This document contains no calculations or measurements, only machine-learned estimates of what each named method would give. Some random noise has been added.

What does ML-predicted r²SCAN+rVV10 give for the separation energy per unit area (after relaxation, impurity kept on the side that minimizes the energy) of the Au(111)/ZrO2(001) (baddeleyite type) stack with 9.3 atoms/nm² of fluorine between the layers (remark: this method failed a lab check: a work of adhesion's change between two substrates)? about 1.96 J/m².
Density functional theory with ML-predicted hybrid DFT (HSE06) puts the interstitial detachment energy (cost of moving the added interstitial far from the cluster, all species neutral) for an extra boron atom between lattice sites held at the dopant-decorated vacancy Sb2V in diamond cubic Si (Fd-3m, no. 227) at about 6.1 eV.
With ML-predicted hybrid DFT (HSE06), the Eb (neutral defects, > 0 is attractive) for the complex formed by substitutional Mo and C in an interstitial position (Mo_Ge–C_i) in diamond-cubic germanium is 2.8 eV.
System: a nearest-neighbor Pt$_{In}$–Zr$_{i}$ pair in cubic diindium trioxide; functional: ML-predicted hybrid DFT (HSE06); binding energy (positive if they attract) (between neutral defects): 2.5 eV.
The ML-predicted DFT (r2SCAN) value of the dopant segregation energy (positive if the dopant prefers the semiconductor interior to every interface site) for the a-Hf0.5Zr0.5O1.45N0.36/Si(001) heterointerface hosting the selenium-on-Si substitution (remark: an idealized interface; a learned potential made the glass) is about -1.7 eV.
Applied to one zinc atom in place of a host Si atom at the Si(001) face beneath a layer of PtGe2 (remark: an idealized interface), ML-predicted DFT (r2SCAN) gives the interfacial dopant segregation energy as about -1.2 eV.
ML-predicted DFT (r2SCAN) predicts the interfacial segregation energy (energy at the preferred interface site, taking the semiconductor interior as zero) for aluminum on a host lattice site located at the SiGe(001)/HfMo2 boundary (remark: an idealized interface) to be -1.1 eV.
[ML-predicted DFT (r2SCAN)] The segregation energy per dopant atom for an interstitial copper atom placed at the Ta2Si (CuAl2 type)-on-SiGe(001) interface (remark: an idealized interface) is about -1.55 eV.
In ML-predicted hybrid DFT (HSE06), the binding energy (positive = bound) for neutral pair from neutral constituents associated with a pair made of an interstitial vanadium atom and an Al atom occupying a Ge lattice site in zinc-blende SiGe (compositionally ordered alloy) is 1.5 eV.
Q: What is the ML-predicted DFT (r2SCAN) work of adhesion (energy per area to part the interface into relaxed surfaces, leaving the impurity where the energy is lower) for an overlayer of Cr(110) on TaN(001) (rock salt type) with 10.4 atoms of carbon per square nanometre at the buried interface (remark: not checked against measurements)? A: about 3.82 J/m².
According to ML-predicted r²SCAN+rVV10, the relaxed work of separation (impurity left on the energetically preferred surface) for a layer of Ir(001) on a substrate of anti-CdI2-type Nb2C(01-11) with 2.3e14 chromium atoms per square centimetre sandwiched between them (remark: this method has passed no lab check, and failed one on pairs that react) equals 5.07 J/m².
For interstitial sulfur at the interface of Y on Ge(111) (remark: an idealized interface), the ML-predicted DFT (r2SCAN) interfacial segregation energy is -4.7 eV.
